Estimated by a model fitted to DFT

orthorhombic V$_3$B$_4$(112)/hexagonal PtSb(10$\bar{1}$1) by ML-r2SCAN+rVV10 -> work of separation 2.93 J m-2
tetragonal Ti$_3$Ge(101)/monoclinic Pd$_5$B$_2$(100) by ML-r2SCAN+rVV10 -> work of separation 3.89 J m-2
tetragonal Cu$_2$ZnSiTe$_4$(110)/tetragonal CdSnP$_2$(110) by ML-r2SCAN+rVV10 -> work of separation 0.88 J m-2
Pb(111) on WSi2(101) (molybdenum disilicide structure) by ML-r2SCAN+rVV10 (remark: this method has passed no lab check, and failed one on pairs that react) -> work of separation 1.45 J m-2